# Estimates from a network trained on simulations for real and hypothetical materials (not first-principles results)

ML-r2SCAN+rVV10 run on amorphous Ga8Te68S24 (remark: a learned potential made the glass) finished: material density = 5.1 g cm⁻³
ML-r2SCAN+rVV10 run on amorphous Hf–B–O–N (30 at.% Hf, 5.7 at.% B, 56 at.% O and 8.4 at.% N) (remark: a learned potential made the glass) finished: material density = 8.8 g cm⁻³
ML-r2SCAN+rVV10 run on amorphous Lu–Si–La–O (16.7 at.% Lu, 14.8 at.% Si, 5.6 at.% La and 63 at.% O) (remark: a learned potential made the glass) finished: material density = 6.1 g cm⁻³
ML-r2SCAN+rVV10 run on amorphous Al66La29Mg5 oxide (remark: a learned potential made the glass) finished: material density = 4.3 g cm⁻³
ML-r2SCAN+rVV10 run on amorphous Ta–Bi–Hf–O (16.2 at.% Ta, 11 at.% Bi, 5.2 at.% Hf and 67.5 at.% O) (remark: a learned potential made the glass) finished: material density = 8.4 g cm⁻³
ML-r2SCAN+rVV10 run on amorphous Fe oxide (remark: a learned potential made the glass) finished: material density = 5.2 g cm⁻³
ML-r2SCAN+rVV10 run on amorphous In–Ge–O (36.7 at.% In, 2.8 at.% Ge and 60.6 at.% O) (remark: a learned potential made the glass) finished: material density = 6.7 g cm⁻³
ML-r2SCAN run on amorphous TiZn (atomic ratio Ti:Zn = 64:36) (remark: a learned potential made the glass) finished: material density = 5.6 g cm⁻³
ML-r2SCAN run on amorphous Mg33Ni33B19W15 (remark: a learned potential made the glass) finished: material density = 7.0 g cm⁻³
ML-r2SCAN+rVV10 run on amorphous Sb54Sn28Zn18 oxide (remark: a learned potential made the glass) finished: material density = 6.1 g cm⁻³
ML-r2SCAN+rVV10 run on amorphous Si81N19 oxynitride with 12% N (remark: a learned potential made the glass) finished: material density = 2.6 g cm⁻³
ML-r2SCAN+rVV10 run on amorphous K47Zr43P10 oxide (remark: a learned potential made the glass) finished: material density = 3.8 g cm⁻³
ML-r2SCAN+rVV10 run on amorphous Si–Mg–O–N (28.9 at.% Si, 11.2 at.% Mg, 42 at.% O and 18 at.% N) (remark: a learned potential made the glass) finished: material density = 2.7 g cm⁻³
ML-r2SCAN run on amorphous Fe68Co25Al7 (remark: a learned potential made the glass) finished: material density = 7.6 g cm⁻³
ML-r2SCAN+rVV10 run on amorphous Hf–Ga–Sn–O (15.2 at.% Hf, 12.8 at.% Ga, 7.4 at.% Sn and 64.5 at.% O) (remark: a learned potential made the glass) finished: material density = 7.5 g cm⁻³
ML-r2SCAN+rVV10 run on amorphous Si–Ga–Ta–O (18.4 at.% Si, 12.1 at.% Ga, 4.2 at.% Ta and 65.3 at.% O) (remark: a learned potential made the glass) finished: material density = 3.6 g cm⁻³
ML-r2SCAN run on amorphous W78Fe15Al7 (remark: a learned potential made the glass) finished: material density = 16.3 g cm⁻³
ML-r2SCAN+rVV10 run on amorphous Ge18Sb3Te79 (remark: a learned potential made the glass) finished: material density = 5.5 g cm⁻³
ML-r2SCAN+rVV10 run on amorphous Sn–Si–Mg–W–O (19.3 at.% Sn, 8.8 at.% Si, 3.7 at.% Mg, 2 at.% W and 66.1 at.% O) (remark: a learned potential made the glass) finished: material density = 5.2 g cm⁻³
ML-r2SCAN+rVV10 run on amorphous B–Ba–Ca–O (23.8 at.% B, 12.3 at.% Ba, 7.9 at.% Ca and 55.9 at.% O) (remark: a learned potential made the glass) finished: material density = 3.7 g cm⁻³
ML-r2SCAN+rVV10 run on amorphous Hf–Y–Mg–Ga–O (24.7 at.% Hf, 6.1 at.% Y, 3.6 at.% Mg, 1.4 at.% Ga and 64.2 at.% O) (remark: a learned potential made the glass) finished: material density = 8.2 g cm⁻³
ML-r2SCAN+rVV10 run on amorphous Si–Mg–Al–O (24.2 at.% Si, 10 at.% Mg, 3 at.% Al and 62.8 at.% O) (remark: a learned potential made the glass) finished: material density = 2.5 g cm⁻³
ML-r2SCAN+rVV10 run on amorphous B oxide (remark: a learned potential made the glass) finished: material density = 2.0 g cm⁻³
ML-r2SCAN+rVV10 run on amorphous Bi46Sb35Sn19 oxide (remark: a learned potential made the glass) finished: material density = 7.2 g cm⁻³
ML-r2SCAN+rVV10 run on amorphous Ta65Hf25Al10 oxide (remark: a learned potential made the glass) finished: material density = 7.7 g cm⁻³
ML-r2SCAN+rVV10 run on amorphous Zn–Sn–In–Ge–O (23.2 at.% Zn, 14.1 at.% Sn, 2.5 at.% In, 1.7 at.% Ge and 58.5 at.% O) (remark: a learned potential made the glass) finished: material density = 6.1 g cm⁻³
ML-r2SCAN+rVV10 run on amorphous Sn36Al34In21Ga9 oxide (remark: a learned potential made the glass) finished: material density = 5.6 g cm⁻³
ML-r2SCAN+rVV10 run on amorphous Si–Hf–Zn–B–O (20.6 at.% Si, 8.4 at.% Hf, 3.5 at.% Zn, 2.4 at.% B and 65.1 at.% O) (remark: a learned potential made the glass) finished: material density = 4.0 g cm⁻³
ML-r2SCAN run on amorphous CoSiBN (atomic ratio Co:Si:B:N = 44:22:16:18) (remark: a learned potential made the glass) finished: material density = 6.2 g cm⁻³
ML-r2SCAN+rVV10 run on amorphous SbTeSe (atomic ratio Sb:Te:Se = 49:30:21) (remark: a learned potential made the glass) finished: material density = 5.7 g cm⁻³
ML-r2SCAN+rVV10 run on amorphous GeSiTe (atomic ratio Ge:Si:Te = 19:47:34) (remark: a learned potential made the glass) finished: material density = 4.2 g cm⁻³
ML-r2SCAN+rVV10 run on amorphous Sn–Pb–Na–Si–O (15.7 at.% Sn, 11.6 at.% Pb, 8.3 at.% Na, 5.8 at.% Si and 58.7 at.% O) (remark: a learned potential made the glass) finished: material density = 6.0 g cm⁻³